Rough figures, taken from calculations and perturbed at random

Task: estimate the approximate HSE06 hybrid DFT result for a Na–Y defect pair (Na_{Sn}–Y_{Sn}) in alpha-stannous oxide.
Answer: pairing energy (isolated defects minus complex) for Na_{Sn}^{-1} + Y_{Sn}^{+1} ⇌ (Na_{Sn}–Y_{Sn})^{0} 0.32 eV

Q: What does approximate HSE06 hybrid DFT give for a S–F defect pair (S_{O}–F_{i}) in baddeleyite-type hafnia (remark: S_O–F_i(+3) can rearrange into a lower defect; S_O–F_i can rearrange into a lower defect; the host may rearrange around S_O–F_i(+3); F_i can rearrange into a lower defect)?
A: The pairing energy (isolated defects minus complex) for S_{O}^{+4} + F_{i}^{-1} ⇌ (S_{O}–F_{i})^{+3} is 1.96 eV.

Q: What does approximate HSE06 hybrid DFT give for a S–O defect pair (S_{Si}–O_{i}) in diamond cubic silicon?
A: The pairing energy (isolated defects minus complex) for S_{Si}^{+2} + O_{i}^{0} ⇌ (S_{Si}–O_{i})^{+2} is 0.55 eV.

Q: What does approximate HSE06 hybrid DFT give for a Cl–N defect pair (Cl_{O}–N_{O}) in β-gallium(III) oxide?
A: The pairing energy (isolated defects minus complex) for Cl_{O}^{+1} + N_{O}^{+1} ⇌ (Cl_{O}–N_{O})^{+2} is -0.44 eV.

Task: estimate the approximate HSE06 hybrid DFT result for a vacancy–H defect pair (Vac_{Si}–H_{i}) in beta-silicon nitride (remark: the host may rearrange around v_Si–H_i(+1); v_Si can rearrange into a lower defect).
Answer: pairing energy (isolated defects minus complex) for p-type limit, E_F = E_v 1.56 eV

Task: estimate the approximate HSE06 hybrid DFT result for a Ga–N defect pair (Ga_{Zr}–N_{O}) in monoclinic zirconium dioxide.
Answer: pairing energy (isolated defects minus complex) for n-type limit, E_F = E_c -0.2 eV

Task: estimate the approximate HSE06 hybrid DFT result for a Cl–Ga defect pair (Cl_{C}–Ga_{Si}) in 4H-silicon carbide.
Answer: pairing energy (isolated defects minus complex) for neutral pair from neutral constituents 3.66 eV

Task: estimate the approximate HSE06 hybrid DFT result for a C–W defect pair (C_{O}–W_{Hf}) in ordered Hf0.5Zr0.5O2 (Pc, monoclinic) (ordered alloy phase).
Answer: pairing energy (isolated defects minus complex) for C_{O}^{-2} + W_{Hf}^{+1} ⇌ (C_{O}–W_{Hf})^{-1} 2.26 eV

Task: estimate the approximate HSE06 hybrid DFT result for a S–O defect pair (S_{Ge}–O_{i}) in diamond-cubic germanium (Fd-3m, cubic).
Answer: pairing energy (isolated defects minus complex) for S_{Ge}^{0} + O_{i}^{0} ⇌ (S_{Ge}–O_{i})^{0} 0.5 eV

Q: What does approximate HSE06 hybrid DFT give for a F–vacancy defect pair (F_{O}–Vac_{Al}) in α-aluminum oxide (remark: the host may rearrange around F_O–v_Al(+1); v_Al can rearrange into a lower defect)?
A: The pairing energy (isolated defects minus complex) for F_{O}^{+1} + Vac_{Al}^{0} ⇌ (F_{O}–Vac_{Al})^{+1} is 1.28 eV.

Q: What does approximate HSE06 hybrid DFT give for a copper divacancy (Vac_{Cu}–Vac_{Cu}) in cuprite (copper(I) oxide) (remark: the host may rearrange around v_Cu(0))?
A: The pairing energy (isolated defects minus complex) for neutral pair from neutral constituents is 0.44 eV.

Q: What does approximate HSE06 hybrid DFT give for F on N's site next to Mg on Ga's site in wurtzite GaN (P63mc)?
A: The pairing energy (isolated defects minus complex) for p-type limit, E_F = E_v is 1.07 eV.

Q: What does approximate HSE06 hybrid DFT give for a Cd–Sn defect pair (Cd_{In}–Sn_{In}) in zinc-blende indium(III) phosphide?
A: The pairing energy (isolated defects minus complex) for n-type limit, E_F = E_c is 0.24 eV.

Q: What does approximate HSE06 hybrid DFT give for Ti on Hf's site next to a vacancy of Si in HfSiO4 (I41/amd) (remark: the host may rearrange around Ti_Hf–v_Si(-5); Ti_Hf–v_Si(-5) may not be converged; Ti_Hf–v_Si can rearrange into a lower defect; v_Si(-4) may not be converged; v_Si can rearrange into a lower defect)?
A: The pairing energy (isolated defects minus complex) for n-type limit, E_F = E_c is -1.75 eV.

Task: estimate the approximate HSE06 hybrid DFT result for a Mg–vacancy defect pair (Mg_{B}–Vac_{B}) in h-boron nitride (remark: Mg_B–v_B(-4) may not be converged; Mg_B–v_B can rearrange into a lower defect; v_B(-3) may not be converged; v_B can rearrange into a lower defect).
Answer: pairing energy (isolated defects minus complex) for Mg_{B}^{-1} + Vac_{B}^{-3} ⇌ (Mg_{B}–Vac_{B})^{-4} 0.69 eV

Q: What does approximate HSE06 hybrid DFT give for a Li–H defect pair (Li_{Be}–H_{i}) in wurtzite beryllia (P63mc, hexagonal)?
A: The pairing energy (isolated defects minus complex) for Li_{Be}^{0} + H_{i}^{+1} ⇌ (Li_{Be}–H_{i})^{+1} is 0.47 eV.